Output of a DFT surrogate for possibly hypothetical materials:

amorphous 60Ta₂O₅·40SiO₂ / ML-DFT-r2SCAN (remark: a learned potential made the glass) / formation energy: -2.90 eV/atom
amorphous 62.2TiO₂·26.7SiO₂·11.1Sc₂O₃ / ML-DFT-r2SCAN (remark: a learned potential made the glass) / formation energy: -3.04 eV/atom
amorphous S39Ge15Te34Se12 / ML-r²SCAN+D3 (remark: a learned potential made the glass) / formation energy: -0.08 eV/atom
a-La₀.₅₇Si₀.₄₃O₀.₈₅₈N₀.₅₇₂ / ML-DFT-r2SCAN (remark: a learned potential made the glass) / formation energy: -2.58 eV/atom
amorphous Al41Si34Ta14Y11 oxide / ML-DFT-r2SCAN (remark: a learned potential made the glass) / formation energy: -3.09 eV/atom
amorphous Sb oxynitride with 23% N / ML-DFT-r2SCAN (remark: a learned potential made the glass) / formation energy: -1.33 eV/atom
amorphous 48.1Ta₂O₅·32.6SiO₂·7Sc₂O₃·12.4TiO₂ / ML-DFT-r2SCAN (remark: a learned potential made the glass) / formation energy: -2.97 eV/atom
amorphous Ga25Ge10S65 / ML-r²SCAN+D3 (remark: a learned potential made the glass) / formation energy: -0.50 eV/atom
amorphous Si85Ti15 oxynitride with 26% N / ML-DFT-r2SCAN (remark: a learned potential made the glass) / formation energy: -2.37 eV/atom
amorphous 36.1Y₂O₃·63.9SiO₂ / ML-DFT-r2SCAN (remark: a learned potential made the glass) / formation energy: -3.40 eV/atom
a-Si₀.₆₂Sr₀.₃₈O₀.₉₁₄N₀.₄₇₁ / ML-DFT-r2SCAN (remark: a learned potential made the glass) / formation energy: -2.43 eV/atom
amorphous 61.1SiO₂·22.9Y₂O₃·16Al₂O₃ / ML-DFT-r2SCAN (remark: a learned potential made the glass) / formation energy: -3.27 eV/atom
amorphous Si73Sr27 oxide / ML-DFT-r2SCAN (remark: a learned potential made the glass) / formation energy: -3.03 eV/atom
amorphous 63MgO·19.9Y₂O₃·17.1Ta₂O₅ / ML-DFT-r2SCAN (remark: a learned potential made the glass) / formation energy: -3.13 eV/atom
a-Si₀.₈₉Y₀.₁₁O₁.₄₁₅N₀.₃₅₄ / ML-DFT-r2SCAN (remark: a learned potential made the glass) / formation energy: -2.55 eV/atom
a-Ge₂₈Te₁₃S₅₉ / ML-r²SCAN+D3 (remark: a learned potential made the glass) / formation energy: -0.20 eV/atom
a-Ga₅Ge₁₄Si₉Te₇₂ / ML-r²SCAN+D3 (remark: a learned potential made the glass) / formation energy: 0.01 eV/atom
a-As₅₂Te₃₆S₁₂ / ML-r²SCAN+D3 (remark: a learned potential made the glass) / formation energy: 0.09 eV/atom
a-Ga₁₈Si₁₈Sb₂₆Te₂₆Se₁₂ / ML-r²SCAN+D3 (remark: a learned potential made the glass) / formation energy: -0.10 eV/atom
a-Ge₁₇Sb₁₁Se₃₆S₃₆ / ML-r²SCAN+D3 (remark: a learned potential made the glass) / formation energy: -0.16 eV/atom
a-Ga₂₀As₁₅Sb₂₄Se₄₁ / ML-r²SCAN+D3 (remark: a learned potential made the glass) / formation energy: -0.29 eV/atom
amorphous 59.1Al₂O₃·14.8Y₂O₃·26.1SiO₂ / ML-DFT-r2SCAN (remark: a learned potential made the glass) / formation energy: -3.22 eV/atom
a-Si₁₆Sb₃₁Te₄₃Se₁₀ / ML-r²SCAN+D3 (remark: a learned potential made the glass) / formation energy: -0.01 eV/atom
a-Ga₁₁Sb₁₂Se₅₆S₂₁ / ML-r²SCAN+D3 (remark: a learned potential made the glass) / formation energy: -0.16 eV/atom